| Formula | Theory | Remark | Electron barrier height [eV] |
|---|---|---|---|
| rock-salt NbN(100) on Lu2WO6(100) | ML-r²SCAN+rVV10 with HSE06 band edges | this method failed a lab check | 0.54 |